Machine-learning estimates, not calculations

crystal  symmetry  case  functional  result
o-HfO2  Pca21  nearest-neighbor pair of interstitial nickel and a lutetium atom occupying a hafnium site  estimated HSE06  binding energy of the pair in charge state +2 0.74 eV
4H-SiC  P63mc  first-neighbour pair formed by B substituting for C and an extra N atom between lattice sites  ML-predicted HSE06  binding energy associated with B_C(0) + N_i(+2) → B_C–N_i(+2) 3.44 eV